Learned estimates of DFT results for possibly hypothetical materials.

ML-r2SCAN+rVV10 with HSE06 band edges predicts that a S-on-W antisite in ordered W0.875Mo0.125S2 in P-6m2 (remark: further charges may be stable) has a trap level E_t − E_v (0/-1) of 0.87 eV.
ML-r2SCAN+rVV10 gives the (10-10) surface plane of Ba7YAg4Sb8Pd4 in P-6m2 a surface energy σ of 0.88 J m⁻².
ML-r2SCAN+rVV10 gives Cu5Sn4Bi2 in P-3m1 a Drude plasma energy ħΩ_p of 5.93 eV.
ML-HSE06 predicts that Rb2AgPS4 in P-1 has a high-frequency dielectric constant of 3.86.
an ML model of a learned potential gives a-Al0.65Ta0.35O1.278N0.382 a mass density of 5.23 g/cc.
ML-r2SCAN+rVV10 gives the Co(0001)/Si-terminated CoSi(111) interface (remark: this method failed a lab check) a reversible work per unit area to separate the interface into two free surfaces of 3.82 J m⁻².
ML-r2SCAN+rVV10 gives a-Ge4Sb4Se92 (remark: a learned potential made the glass) a mass density of 4.30 g/cc.
ML-r2SCAN+rVV10 predicts that C10H14Au2ClN in P-1 has a bulk elastic modulus of 12.5 GPa.